Surrogate-model predictions

Fm-3m Cu(111) on Fd-3m YNi2(110); surrogate r2SCAN+rVV10; separation work: 3.4 J/m²
P6/mmm YCo5(0001) on P63/mmc Ru(0001); surrogate r2SCAN+rVV10; separation work: 4.4 J/m²
Pt(100)/NbIr$_3$(111); surrogate r2SCAN+rVV10; separation work: 5.04 J/m²
Hf$_3$AlN(001)/SrSnO$_3$(001); surrogate r2SCAN+rVV10 (remark: this method failed a lab check: work of separation); separation work: 3.79 J/m²
Ta(110)/YSF(10-10); surrogate r2SCAN+rVV10 (remark: this method failed a lab check: work of separation); separation work: 1.45 J/m²
YGe(001)/CdP$_2$(100); surrogate r2SCAN+rVV10 (remark: this method failed a lab check: work of separation); separation work: 1.28 J/m²
CaBr$_2$(100)/YTaO$_4$(11-1); surrogate r2SCAN+rVV10; separation work: 0.54 J/m²
P6/mmm TaB2(10-11) on R-3m CuAlO2(01-12); surrogate r2SCAN+rVV10 (remark: this method failed a lab check: work of separation); separation work: 0.99 J/m²
Pm-3m Ni3Ge(111) on P-3c1 Mg4Ta2O9(0001); surrogate r2SCAN+rVV10 (remark: this method failed a lab check: work of separation); separation work: 0.85 J/m²
Ti$_3$Se$_4$(10-10)/LaOF(100); surrogate r2SCAN+rVV10 (remark: this method failed a lab check: work of separation); separation work: 1.17 J/m²
Mo$_2$N(100)/ZrH$_2$(101); surrogate r2SCAN+rVV10; separation work: 3.04 J/m²
LaRu$_2$(100)/Ru$_5$Si$_3$(010); surrogate r2SCAN+rVV10; separation work: 3.85 J/m²